CdRh on amorphous Al2O3 / ML-r2SCAN (remark: a learned potential made the glass; this method failed a lab check) / gate electrode EWF 4.05 eV
interface between MnTi and a-HfSiO4 / ML-r2SCAN (remark: a learned potential made the glass; this method failed a lab check) / gate electrode EWF 3.92 eV
interface between crystalline Ta3Ti and a-HfO2 / ML-r2SCAN (remark: a learned potential made the glass; this method failed a lab check) / gate electrode EWF 3.72 eV
interface between Bi3Lu and a-ZrO2 / ML-r2SCAN (remark: a learned potential made the glass; this method failed a lab check) / gate electrode EWF 3.76 eV
interface between SbRh and a-Al2O3 / ML-r2SCAN (remark: a learned potential made the glass; this method failed a lab check) / gate electrode EWF 4.78 eV
crystalline Ru3Ag on amorphous Al2O3 / ML-r2SCAN (remark: a learned potential made the glass; this method failed a lab check) / gate electrode EWF 4.68 eV
interface between largely disordered NbPt and a-HfSiO4, with 4.5 interfacial O atoms per nm² / ML-r2SCAN (remark: a learned potential made the glass; this method failed a lab check) / gate electrode EWF 4.81 eV
Pd3Ru on amorphous Al2O3 / ML-r2SCAN (remark: a learned potential made the glass; this method failed a lab check) / gate electrode EWF 4.89 eV